amorphous SiO₂/HfO₂ stack with an oxide layer whose cations are 50% calcium and 50% tungsten at a combined areal density of 10.9×10¹⁴ cm⁻² | ML-r2SCAN (remark: a learned potential made the glass; this method failed a lab check; the HfO2 is largely crystalline) | ΔVth -0.49 V
amorphous SiO2/HfO2 with an oxide layer of 75% Gd and 25% Nb | ML-r2SCAN (remark: a learned potential made the glass; this method failed a lab check; the HfO2 is largely crystalline) | ΔVth -0.30 V
amorphous SiO₂/HfO₂ stack with a layer of indium oxide | ML-r2SCAN (remark: a learned potential made the glass; this method failed a lab check; the HfO2 is largely crystalline) | ΔVth -0.17 V
amorphous SiO2/HfO2 with an oxide layer of 50% Be and 50% Li | ML-r2SCAN (remark: a learned potential made the glass; this method failed a lab check; the HfO2 is largely crystalline) | ΔVth -0.45 V
amorphous SiO₂/HfO₂ interface modified by an oxide layer of 75 at.% Ce and 25 at.% Dy on a cation basis | ML-r2SCAN (remark: a learned potential made the glass; this method failed a lab check; the HfO2 is largely crystalline) | ΔVth -0.46 V
amorphous SiO₂/HfO₂ interface modified by an oxide layer of 75 at.% Zr and 25 at.% Ac on a cation basis | ML-r2SCAN (remark: a learned potential made the glass; this method failed a lab check; the HfO2 is largely crystalline) | ΔVth -0.27 V
amorphous SiO2/HfO2 with an oxide layer of 50% Be and 50% V, at 10.9×10¹⁴ cations/cm² | ML-r2SCAN (remark: a learned potential made the glass; this method failed a lab check; the HfO2 is largely crystalline) | ΔVth -0.01 V
amorphous SiO₂/HfO₂ stack with a layer of zirconium oxide | ML-r2SCAN (remark: a learned potential made the glass; this method failed a lab check; the HfO2 is largely crystalline) | ΔVth -0.09 V
amorphous SiO2/HfO2 with an oxide layer of 75% Nd and 25% Sr | ML-r2SCAN (remark: a learned potential made the glass; this method failed a lab check; the HfO2 is largely crystalline) | ΔVth -0.77 V
amorphous SiO₂/HfO₂ interface modified by an oxide layer of 75 at.% Be and 25 at.% Ti on a cation basis | ML-r2SCAN (remark: a learned potential made the glass; this method failed a lab check; the HfO2 is largely crystalline) | ΔVth 0.12 V
amorphous SiO₂/HfO₂ interface modified by an oxide layer of 75 at.% Gd and 25 at.% C on a cation basis | ML-r2SCAN (remark: a learned potential made the glass; this method failed a lab check; the HfO2 is largely crystalline) | ΔVth -0.45 V
amorphous SiO₂/HfO₂ interface modified by an oxide layer of 75 at.% Yb and 25 at.% Ag on a cation basis | ML-r2SCAN (remark: a learned potential made the glass; this method failed a lab check; the HfO2 is largely crystalline) | ΔVth -0.59 V